Surrogate-model predictions

ML-HSE06 gives a gallium-on-carbon substitution complexed with an oxygen interstitial (Ga_C–O_i) in 4H-SiC a binding energy E_b (energy cost of separating the pair) for (Ga_C-O_i)³⁻ formed from Ga_C⁻ + O_i²⁻ of -0.68 eV. ML-estimated HSE06 gives an arsenic-on-hafnium substitution complexed with a cobalt interstitial (As_Hf–Co_i) in monoclinic HfO2 a binding energy E_b (energy cost of separating the pair) for (As_Hf-Co_i)³⁻ formed from As_Hf³⁻ + Co_i⁰ of 1.35 eV. ML-HSE06 gives Ge on Si's site next to interstitial Li in alpha-quartz SiO2 (space group P3221) a binding energy E_b (energy cost of separating the pair) for Fermi level at the valence band maximum of 0.02 eV. estimated HSE06 gives a phosphorus-on-nitrogen substitution complexed with an yttrium-on-gallium substitution (P_N–Y_Ga) in hexagonal GaN a binding energy E_b (energy cost of separating the pair) for Fermi level at the valence band maximum of 0.24 eV. estimated HSE06 gives an iron interstitial complexed with a silicon self-interstitial (Fe_i–Si_i) in diamond cubic Si a binding energy E_b (energy cost of separating the pair) for (Fe_i-Si_i)⁰ formed from Fe_i⁰ + Si_i⁰ of 1.55 eV. ML-HSE06 gives a tantalum-on-aluminum substitution complexed with an aluminum vacancy defect (Ta_Al–v_Al) in α-Al2O3 a binding energy E_b (energy cost of separating the pair) for Fermi level at the valence band maximum of -0.77 eV.